{"compound": "InGaAs2 (001)/Ta2AlC interface", "method": "ML-DFT (r2SCAN)", "interface energy per unit area [J m-2]": 0.6}
{"compound": "4H-SiC (0001)/TiPt3 interface", "method": "ML-DFT (r2SCAN)", "interface energy per unit area [J m-2]": 1.0}
{"compound": "diamond (110)/VRh interface", "method": "ML-DFT (r2SCAN)", "interface energy per unit area [J m-2]": 3.4}
{"compound": "Si (111)/ErGa3 interface", "method": "ML-DFT (r2SCAN)", "interface energy per unit area [J m-2]": 0.6}
{"compound": "AlP (110)/TaAl3 interface", "method": "ML-DFT (r2SCAN)", "interface energy per unit area [J m-2]": 1.4}
{"compound": "GaP (100)/Sc3RuC4 interface", "method": "ML-DFT (r2SCAN)", "interface energy per unit area [J m-2]": -0.3}
{"compound": "Ge (110)/Ta2AlC interface", "method": "ML-DFT (r2SCAN)", "interface energy per unit area [J m-2]": 0.7}
{"compound": "Ga2AsSb (001)/TaB2 interface", "method": "ML-DFT (r2SCAN)", "interface energy per unit area [J m-2]": 1.3}